Estimated by a model fitted to DFT

A Sn–Re defect pair (SnHf–ReHf) in baddeleyite-type HfO2 was studied in ML-predicted HSE06, where its binding energy (positive if they attract) (Fermi level at the host's own trapped hole's level) equals 0.11 eV.